Estimated by a model fitted to DFT

α-quartz GeO$_{2}$, interstitial N diffusion, 3- charge state by ML-r2SCAN => migration barrier 1.53 eV
alpha-quartz SiO$_{2}$, F$_{\mathrm{i}}$-K$_{\mathrm{i}}$ complex by ML-predicted HSE06 (remark: shallow levels aren't counted) => E$_{CBM}$ - E(0/+) 6.85 eV
molybdenite (MoS$_{2}$) (P6$_{3}$/mmc), Ga$_{\mathrm{Mo}}$-Nb$_{\mathrm{Mo}}$ complex by ML-predicted HSE06 => binding energy E$_{b}$ for neutral pair from neutral constituents (energy cost of separating the pair) 0.16 eV
Ge, interstitial Bi diffusion, 1- charge state by estimated r2SCAN => migration barrier 1.19 eV
4H-SiC (P63mc), P on C's site next to interstitial Be by estimated HSE06 => binding energy E$_{b}$ for P$_{\mathrm{C}}^{+}$ + Be$_{\mathrm{i}}^{2+}$ -> (P$_{\mathrm{C}}$–Be$_{\mathrm{i}}$)$^{3+}$ (energy cost of separating the pair) -0.86 eV
corundum (Al$_{2}$O$_{3}$), K$_{\mathrm{Al}}$-Sr$_{\mathrm{Al}}$ complex by ML-HSE06 => binding energy E$_{b}$ for K$_{\mathrm{Al}}^{0}$ + Sr$_{\mathrm{Al}}^{-}$ -> (K$_{\mathrm{Al}}$–Sr$_{\mathrm{Al}}$)$^{-}$ (energy cost of separating the pair) 1.21 eV
ZnTe, vacancy-mediated Si diffusion on the Zn sublattice, neutral charge state by ML-r2SCAN => migration barrier 1.85 eV
monoclinic HfO2 (P21/c), Li on Hf's site next to N on O's site by estimated HSE06 => binding energy E$_{b}$ for neutral pair from neutral constituents (energy cost of separating the pair) 4.09 eV
diamond cubic Si (Fd-3m), Sb on Si's site next to Zn on Si's site by estimated HSE06 (remark: shallow levels aren't counted) => E(-/0) - E$_{VBM}$ 0.29 eV
HfZrO4 (Pc), Be on Hf's site next to Y on Hf's site, an ordered alloy by ML-predicted HSE06 (remark: shallow levels aren't counted) => E(-/0) - E$_{VBM}$ 1 eV
monoclinic ZrO2 (P21/c), interstitial K next to interstitial O by ML-HSE06 (remark: shallow levels aren't counted) => E(+/2+) - E$_{VBM}$ 0.71 eV
c-BN, Sr$_{\mathrm{B}}$-F$_{\mathrm{i}}$ complex by ML-predicted HSE06 (remark: shallow levels aren't counted) => E(-/0) - E$_{VBM}$ 2.1 eV
diamond-cubic C, interstitial Br diffusion, neutral charge state by estimated r2SCAN => migration barrier 4.94 eV
rhombohedral perovskite AlLaO$_{3}$, Sn$_{\mathrm{La}}$-V$_{\mathrm{O}}$ complex by surrogate HSE06 (remark: shallow levels aren't counted) => E(0/+) - E$_{VBM}$ 3.98 eV